Estimates, from a fitted model

# ML-estimated bandgap [eV]; ML-estimated relative permittivity
IOSm 4.35 11.8
Tl$_{0.1}$Li$_{0.9}$InTe$_{2}$ 1.55 10.9
CsSr$_{4}$B$_{3}$S$_{9}$ 3.34 8.9
Mn(YTe$_{2}$)$_{2}$ 1.25 14.6
Ir$_{0.67}$As$_{0.12}$Se$_{1.88}$ 0.78 17.2
La$_{2}$I$_{0.85}$Cl$_{0.15}$CN$_{3}$ [Cmmm] 3.08 14.5
In$_{1.67}$Sn$_{0.33}$O$_{3}$ 3.43 13.2
Ir$_{0.6}$Ru$_{0.4}$Se$_{2}$ 0.62 18.8
BaMn$_{3}$Te$_{4}$ 1.46 15.2
BaGeS$_{3}$ 3.06 10.5
Eu1.5Sr3.5Ge2As6 0.81 16.0
Be0.97Ca0.03Cl2 7.94 4.18
RuTaO$_{4}$ 1.08 27.7
Sm2GeB4SeO10 3.92 10.6
ZrCdS3 2.05 28.0
AuSCl 1.98 7.6